Surrogate-model predictions

| compound | functional | remark | W_sep [J/m²] |
|---|---|---|---|
| Hf(0001) deposited on Mo-terminated CuAl2-type Mo2B(001) | surrogate r²SCAN+rVV10 | this method has passed no lab check, and failed one on pairs that react | 4.75 |
| SnSe(100) [Pnma] on a tetragonal CuBSe2(110) substrate | surrogate r²SCAN+rVV10 | - | 0.32 |
| cubic CeO2(110) on an orthorhombic Ca3GeO(121) substrate | surrogate r²SCAN+rVV10 | - | 2.23 |
| hexagonal Nd(0001) on an orthorhombic Hf3AlN(010) substrate | surrogate r²SCAN+rVV10 | - | 2.77 |
| Im-3m Mo(110) on C2/m In2Ge2O7(010) | surrogate r²SCAN+rVV10 | this method failed a lab check: work of separation | 2.33 |
| hexagonal WN(0001) on a cubic BaF2(111) substrate | surrogate r²SCAN+rVV10 | this method failed a lab check: work of separation | 0.89 |
| Fm-3m TaN(100) on I4/mmm In(001) | surrogate r²SCAN+rVV10 | - | 1.18 |
| cubic TaIr3(110) on a tetragonal CuGaSe2(110) substrate | surrogate r²SCAN+rVV10 | this method failed a lab check: work of separation | 2.74 |
| Pnma CaZrO3(010) on F-43m LiAlGe(110) | surrogate r²SCAN+rVV10 | - | 1.13 |
| R-3 Mo3Te4(10-11) on Fm-3m NbC(100) | surrogate r²SCAN+rVV10 | - | 0.86 |
| Pnma Pt2Ge3(100) on P-3m1 Li2CeP2(0001) | surrogate r²SCAN+rVV10 | this method failed a lab check: work of separation | 1.58 |
| hexagonal Ho(10-11) on an orthorhombic BeSiN2(010) substrate | surrogate r²SCAN+rVV10 | this method failed a lab check: work of separation | 2.72 |